Approximate values from a learned model for known or invented materials (not first-principles results)

Task: estimate the ML-r²SCAN result for C14H15BrO [P21].
Answer: r2SCAN gap without the coupling 3.47 eV

Q: What does ML-r²SCAN give for CoSr3GeTeSO11 [C2/m]?
A: The r2SCAN gap without the coupling is 1.95 eV.

Q: What does ML-r²SCAN give for zinc orthotitanate (Zn2TiO4) [Pnma]?
A: The r2SCAN gap without the coupling is 3.63 eV.

Q: What does ML-r²SCAN give for Mo3ThRb2O12 [R-3m]?
A: The r2SCAN gap without the coupling is 3.18 eV.

Q: What does ML-r²SCAN give for C12H14CrLiN10O2 [C2/c]?
A: The r2SCAN gap without the coupling is 2.98 eV.

Task: estimate the ML-r²SCAN result for GaOsNa2H6 [P-3m1].
Answer: r2SCAN gap without the coupling 1.45 eV

Q: What does ML-r²SCAN give for Al5As3Se3 [Pmc21]?
A: The r2SCAN gap without the coupling is 1.72 eV.

Q: What does ML-r²SCAN give for SrZn2Al2N4 [Cm]?
A: The r2SCAN gap without the coupling is 2.26 eV.

Q: What does ML-r²SCAN give for Li3AtCl2 [Imm2]?
A: The r2SCAN gap without the coupling is 4.03 eV.

Task: estimate the ML-r²SCAN result for Hg2CdMg2S5 [I-4m2].
Answer: r2SCAN gap without the coupling 1.27 eV

Q: What does ML-r²SCAN give for Ga2Bi2Rb2O7 [Pmc21]?
A: The r2SCAN gap without the coupling is 3.49 eV.

Task: estimate the ML-r²SCAN result for AcHg8Bi7AsP7S8 [P-1].
Answer: r2SCAN gap without the coupling 0.81 eV

Task: estimate the ML-r²SCAN result for IrVSi [F-43m].
Answer: r2SCAN gap without the coupling 0.45 eV

Task: estimate the ML-r²SCAN result for C15H11Br2N3Mg [C2/c].
Answer: r2SCAN gap without the coupling 2.70 eV

Q: What does ML-r²SCAN give for Ca2PoI2 [P-3m1]?
A: The r2SCAN gap without the coupling is 2.70 eV.

Task: estimate the ML-r²SCAN result for HgNa4I4 [I4/m].
Answer: r2SCAN gap without the coupling 4.06 eV

Q: What does ML-r²SCAN give for IrSiSe3 [R-3]?
A: The r2SCAN gap without the coupling is 1.10 eV.

Q: What does ML-r²SCAN give for CuTaCS5 [P-1]?
A: The r2SCAN gap without the coupling is 0.78 eV.

Q: What does ML-r²SCAN give for C16H12Cl2 [R-3m]?
A: The r2SCAN gap without the coupling is 3.42 eV.

Task: estimate the ML-r²SCAN result for CuTiP2O8 [R3].
Answer: r2SCAN gap without the coupling 1.27 eV

Task: estimate the ML-r²SCAN result for K8TlAgF10 [P63].
Answer: r2SCAN gap without the coupling 4.07 eV

Task: estimate the ML-r²SCAN result for Cr8Fe3MgO16 [P-4m2].
Answer: r2SCAN gap without the coupling 1.13 eV

Q: What does ML-r²SCAN give for Ta3P3C20N9F9 [C2/c]?
A: The r2SCAN gap without the coupling is 1.18 eV.

Task: estimate the ML-r²SCAN result for Cs2NiS2 [Cmc21].
Answer: r2SCAN gap without the coupling 1.10 eV